{"formula": "Sr₅Al₄V₂Te₁₂Se", "sg": "Cc", "xc": "ML-r²SCAN+rVV10", "conduction-band effective mass [m_e]": 5}
{"formula": "La₆AuAl (312̄)", "sg": "C2/m", "xc": "ML-RPBE", "N adsorption energy (RPBE) [eV]": -2.3}
{"formula": "crystalline HfCdN₂ electrode on amorphous HfO₂", "xc": "ML-DFT-r2SCAN", "remark": "a learned potential made the glass", "unrelaxed W_sep [J/m^2]": 2.2}
{"formula": "Cs₈(SH)₄(SeH)₃F", "sg": "Pm", "xc": "ML-r²SCAN+rVV10", "estimated energy band gap [eV]": 3.2}
{"formula": "VSbO₅", "sg": "P2₁", "xc": "ML-r²SCAN+U", "effective mass of holes [m_e]": 4}
{"formula": "Ag(111)–1L-PbI₂ interface", "xc": "ML-r²SCAN+rVV10", "unrelaxed work of adhesion [J/m^2]": 0.4}
{"formula": "C₆H₂₀Cl₄N₄ (001)", "sg": "P1̄", "xc": "ML-r²SCAN+rVV10", "E_surf [J/m^2]": 0.2}
{"formula": "ZnAl₂TiO₆", "sg": "C2/c", "case": "evaluated at temperature T = 300 K", "xc": "ML-DFT-r2SCAN", "κ_lat without phonon-isotope scattering [W/mK]": 5}
{"formula": "RuAu3P3", "sg": "P-31m", "xc": "ML-r²SCAN+rVV10", "estimated energy band gap [eV]": 0.0}
{"formula": "CaY₂ZrO₆", "sg": "R3", "case": "niobium-for-zirconium substitution (Nb_Zr)", "xc": "ML-DFT-HSE06", "remark": "further charges may be stable", "(1+/0) thermodynamic transition level above the valence band edge [eV]": 4.4}
{"formula": "Ga6Co5RhSe12S4", "sg": "Cc", "xc": "ML-r²SCAN and PBEsol+U", "static εr": 13}
{"formula": "melt-quenched amorphous BaO–ZrO₂ (51 mol% BaO, 49 mol% ZrO₂)", "xc": "ML-r²SCAN+rVV10", "remark": "a learned potential made the glass", "formation energy E_f [eV atom⁻¹]": -3.4}